Surrogate-model predictions

Fd-3m Ti2C (110) with an Imm2 Cu2SnTe3 (010) overlayer by estimated r2SCAN+rVV10 → work of separation 3.17 J/m²
Pm-3m PrMg (111) with a P6_3/mmc Zr (0001) overlayer by estimated r2SCAN+rVV10 → work of separation 2.51 J/m²
P6_222 CrSi2 (10-10) with a Pm-3m RuAl (100) overlayer by estimated r2SCAN+rVV10 (remark: this method failed a lab check: work of separation) → work of separation 6.12 J/m²
I4/mmm Bi2O2Se (101) with a P6_3mc ZnS (10-10) [4H polytype] overlayer by estimated r2SCAN+rVV10 → work of separation 0.65 J/m²
Pm-3m TmTl (100) with a P6_222 NbGe2 (10-10) overlayer by estimated r2SCAN+rVV10 → work of separation 3.1 J/m²
P6/mmm YCu5(11-21) on Fd-3m ZrMo2(111) by estimated r2SCAN+rVV10 → work of separation 3.82 J/m²
Pnma Ru2Si (001) with a Pm-3m TaIr3 (110) overlayer by estimated r2SCAN+rVV10 → work of separation 6.14 J/m²
F-43m GaP (100) with a Pnma ZrGe (110) overlayer by estimated r2SCAN+rVV10 (remark: this method failed a lab check: work of separation) → work of separation 2.21 J/m²
Ru(0001) on LiF(110) (rock salt structure) by estimated r2SCAN+rVV10 (remark: this method failed a lab check: a work of adhesion's change between two substrates) → work of separation 0.68 J/m²
R-3m GeSb2Te4 (0001) with a R-3c Ga2O3 (01-12) overlayer by estimated r2SCAN+rVV10 → work of separation 0.4 J/m²
F-43m BP (110) with a Pa-3 PdSb2 (110) overlayer by estimated r2SCAN+rVV10 (remark: this method failed a lab check: work of separation) → work of separation 1.86 J/m²
R-3c AlF3 (01-12) with a P6_3mc InN (10-10) overlayer by estimated r2SCAN+rVV10 → work of separation 0.43 J/m²
Pnma YF3 (010) with a P6/mmm TaB2 (10-11) overlayer by estimated r2SCAN+rVV10 (remark: this method failed a lab check: work of separation) → work of separation 0.61 J/m²
P4/mmm CuAu (110) with a P4/mbm Ta3B2 (111) overlayer by estimated r2SCAN+rVV10 → work of separation 3.73 J/m²
C2/c GdNbO4 (010) with a R-3m Ba2NF (0001) overlayer by estimated r2SCAN+rVV10 → work of separation 1.15 J/m²
F-43m ZnTe (110) with a P6_3/mmc Er (0001) overlayer by estimated r2SCAN+rVV10 (remark: this method failed a lab check: work of separation) → work of separation 1.86 J/m²
R-3m CuInO2 (01-12) with a Fm-3m CoSi2 (111) overlayer by estimated r2SCAN+rVV10 (remark: this method failed a lab check: work of separation) → work of separation 1.62 J/m²
Fm-3m Mg2Sn (110) with a P4_12_12 SiO2 (100) overlayer by estimated r2SCAN+rVV10 → work of separation 2.82 J/m²
Cmcm Hf3AlN(010) on Fm-3m Na2Te(111) by estimated r2SCAN+rVV10 (remark: this method failed a lab check: work of separation) → work of separation 1.03 J/m²
Fd-3m Ge (100) with a Pm-3m NbIr3 (110) overlayer by estimated r2SCAN+rVV10 (remark: this method failed a lab check: work of separation) → work of separation 3.63 J/m²
P42/mnm TiO2(101) on Fm-3m K2Pt(111) by estimated r2SCAN+rVV10 → work of separation 0.62 J/m²
C2/m CoGe(100) on Fm-3m TbN(100) by estimated r2SCAN+rVV10 (remark: this method failed a lab check: work of separation) → work of separation 1.85 J/m²
Pm-3m RbGeI3 (100) with a R3m MoS2 (0001) overlayer by estimated r2SCAN+rVV10 → work of separation 0.19 J/m²
Zr (0001)–CaF2 (110) interface by estimated r2SCAN+rVV10 (remark: this method failed a lab check: a work of adhesion's change between two substrates) → work of separation 1.05 J/m²
Pnma GeSe(100) on P42/mnm MgSb2O6(100) by estimated r2SCAN+rVV10 → work of separation 0.41 J/m²
P-42_1m AgYTe2 (101) with a P-3m1 Ac2O3 (01-11) overlayer by estimated r2SCAN+rVV10 → work of separation 1.13 J/m²
Fd-3m LiGa (111) with a Fm-3m HoTe (100) overlayer by estimated r2SCAN+rVV10 → work of separation 0.8 J/m²
Rh (001)–ZrSi (210) interface by estimated r2SCAN+rVV10 (remark: this method has passed no lab check, and failed one on pairs that react) → work of separation 5.04 J/m²
P6_3/mmc Dy (10-10) with an I4/m Ti5Te4 (110) overlayer by estimated r2SCAN+rVV10 → work of separation 1.65 J/m²
P6_3/mcm Mn5Ge3 (10-10) with an I4/mmm TiAl3 (101) overlayer by estimated r2SCAN+rVV10 → work of separation 2.86 J/m²
Pm-3m KMgF3 (100) with an Ima2 Ba2In2O5 (100) overlayer by estimated r2SCAN+rVV10 → work of separation 0.92 J/m²
Ba(110) on IrO2(100) (rutile structure) by estimated r2SCAN+rVV10 (remark: this method has passed no lab check, and failed one on pairs that react) → work of separation 3.51 J/m²